Estimates, from a fitted model

# ML-estimated energy gap [electronvolts]; ML-estimated bulk modulus [GPa]; ML-estimated melting point T_m [K]; ML-estimated formation enthalpy per atom [eV per atom]
Sc2TlAg0.97Te4Au0.03 = 0.61 42 1307 -0.96
Cs3Bi1.3Sb0.7Br9 = 2.42 14 947 -1.33
ScSbS2O9 = 4.86 35 949 -2.01
Rb3V2InO8 = 3.47 46 1358 -2.35
HfCs2Br6 = 4.20 13 1123 -1.98
OsAsS0.6O0.4 = 1.35 180 1621 -0.49
NiAl2S4 = 1.55 52 1466 -1.13
Cu8SbSe6 = 0.87 62 1073 -0.20